Properties predicted by machine learning for materials that may not exist

Task: estimate the ML-r2SCAN result for non-crystalline Ge–Y–Sc–O–N (29.8 at.% Ge, 5.4 at.% Y, 3.5 at.% Sc, 38 at.% O and 23.3 at.% N) (remark: a learned potential made the glass).
Answer: formation energy -1.8 eV per atom

Task: estimate the ML-r2SCAN result for non-crystalline Ti23.6Al11.6O64.7 (remark: a learned potential made the glass).
Answer: static dielectric constant ε0 22